formula; symmetry; method; result
Mo2WSe2S16; P312, trigonal; ML-HSE06+D3; formation energy -0.34 eV/atom
DyYCl6; C2; ML-r2SCAN+rVV10; formation energy -2.65 eV/atom
Mn8Ba8O21; C2, monoclinic; ML-HSE06; electronic permittivity 4.74
Ca3GeO5; C222_1, orthorhombic; ML-DD-r2SCANH; estimated band gap 6.31 eV